Estimates, from a fitted model

Columns: ML-estimated θ_D [kelvin]; ML-estimated formation enthalpy [eV per atom]; ML-estimated incompressibility [GPa]; ML-estimated hardness [GPa]
Nb0.907Sc0.093Al3 | 624 -0.41 125 4.41
YbAgAs2 | 220 -0.70 79 2.66
Nb3Pt4 | 307 -0.62 249 5.4
Ti3Si2O5 | 623 -2.62 155 10.9
NiSbO [P2_13] | 339 -0.83 128 7.8
Sr2Cu6As5 | 251 -0.44 69 2.89
DyPd2As2 | 250 -0.88 108 2.65
SrAgPb | 176 -0.40 42.8 1.79
NdNbSi | 284 -0.65 90 5.7
Ho4In2TeSe10 | 214 -1.45 58 2.85
FeGe2P3 | 486 -0.23 99 8.0
LuHg2 | 175 -0.46 78 1.47
MoNi2 | 457 -0.08 235 4.58
Nb5Re24 | 310 -0.03 328 7.8
LaCo3Ir4O12 | 389 -1.37 228 12.0
Nd0.46Y0.54 | 185 -0.06 36.7 0.496
NiGa2Mn | 369 -0.33 125 3.42
LaFeSi3 | 444 -0.58 107 5.8
YAu2 | 234 -0.81 109 1.79
CaZrCuGe2 | 342 -0.67 84 4.66
TmB2Sn4Ir | 274 -0.44 113 5.1
TbSi2Mo2C | 417 -0.53 169 7.3
LiMnSbO4 | 474 -2.00 120 5.4
Mg3Si2Te6 | 187 -0.66 31.1 1.76